Output of a DFT surrogate for possibly hypothetical materials:

ML-DFT-r2SCAN run on TaTiCAs [P6_3mc] finished: predicted band-gap energy = 0.00 eV
ML-DFT-HSE06 run on KVO2(SO4)·H2O [P2_12_12_1] finished: ion-clamped dielectric constant = 2.82